Estimates from a network trained on simulations (not calculations):

MgAg2Au2 in C2/m by ML-DFT-r2SCAN → root mean square (RMS) electron velocity on the Fermi surface 12.2 ×10⁵ m/s
Sr2Ca4Sc6Zn18Ag in R3m by ML-DFT-r2SCAN → root mean square (RMS) electron velocity on the Fermi surface 3.17 ×10⁵ m/s
Ni$_8$Au in P3m1 by ML-DFT-r2SCAN → root mean square (RMS) electron velocity on the Fermi surface 3.47 ×10⁵ m/s
CaZrGa$_2$Al$_2$ in P$\bar{3}$m1 by ML-DFT-r2SCAN → root mean square (RMS) electron velocity on the Fermi surface 5.81 ×10⁵ m/s
LaAg$_2$Si$_2$ in P4/nmm by ML-DFT-r2SCAN → root mean square (RMS) electron velocity on the Fermi surface 6.60 ×10⁵ m/s
Ta$_4$Mn$_3$Fe$_4$Re$_3$ in R3m by ML-DFT-r2SCAN → root mean square (RMS) electron velocity on the Fermi surface 1.58 ×10⁵ m/s
Au$_5$SiSb in P4/mmm by ML-DFT-r2SCAN → root mean square (RMS) electron velocity on the Fermi surface 8.5 ×10⁵ m/s
Eu$_2$YScCr$_4$B$_{16}$ in Pmmm by ML-DFT-r2SCAN → root mean square (RMS) electron velocity on the Fermi surface 1.97 ×10⁵ m/s
PtInGa$_2$ in Cmcm by ML-DFT-r2SCAN → root mean square (RMS) electron velocity on the Fermi surface 9.2 ×10⁵ m/s
Ca$_3$Mg$_3$Pt$_4$ in Amm2 by ML-DFT-r2SCAN → root mean square (RMS) electron velocity on the Fermi surface 5.74 ×10⁵ m/s
SrMg$_2$Al$_3$ in Cmcm by ML-DFT-r2SCAN → root mean square (RMS) electron velocity on the Fermi surface 5.85 ×10⁵ m/s
Ti5InC4 in P63/mmc by ML-DFT-r2SCAN → root mean square (RMS) electron velocity on the Fermi surface 4.57 ×10⁵ m/s
La$_3$Ir$_7$Pt$_2$ in R$\bar{3}$m by ML-DFT-r2SCAN → root mean square (RMS) electron velocity on the Fermi surface 2.81 ×10⁵ m/s
NdFe2Al8 in Pbam by ML-DFT-r2SCAN → root mean square (RMS) electron velocity on the Fermi surface 2.45 ×10⁵ m/s
Ba$_4$La$_2$Sc$_{10}$Al$_3$In in Immm by ML-DFT-r2SCAN → root mean square (RMS) electron velocity on the Fermi surface 1.77 ×10⁵ m/s
Tb$_6$Ti$_3$C$_4$O$_5$ in C2/m by ML-DFT-r2SCAN → root mean square (RMS) electron velocity on the Fermi surface 3.66 ×10⁵ m/s
Mn$_{28}$VGa$_2$Fe$_2$Ni$_3$ in P$\bar{1}$ by ML-DFT-r2SCAN → root mean square (RMS) electron velocity on the Fermi surface 1.64 ×10⁵ m/s
La$_3$As$_4$ in P3m1 by ML-DFT-r2SCAN → root mean square (RMS) electron velocity on the Fermi surface 4.40 ×10⁵ m/s
Sc$_2$Pd$_4$AuIn in R$\bar{3}$m by ML-DFT-r2SCAN → root mean square (RMS) electron velocity on the Fermi surface 5.77 ×10⁵ m/s
Ba$_4$Ge$_3$Si in Pmm2 by ML-DFT-r2SCAN → root mean square (RMS) electron velocity on the Fermi surface 3.53 ×10⁵ m/s
ScPdSn2Si in Imm2 by ML-DFT-r2SCAN → root mean square (RMS) electron velocity on the Fermi surface 6.17 ×10⁵ m/s
IrV$_7$Cu$_4$ in P$\bar{1}$ by ML-DFT-r2SCAN → root mean square (RMS) electron velocity on the Fermi surface 1.97 ×10⁵ m/s
La$_2$Co$_3$ in P$\bar{3}$m1 by ML-r²SCAN+rVV10 → root mean square (RMS) electron velocity on the Fermi surface 3.24 ×10⁵ m/s
Zr$_2$Rh$_4$La$_2$Sn in I4/mmm by ML-DFT-r2SCAN → root mean square (RMS) electron velocity on the Fermi surface 3.39 ×10⁵ m/s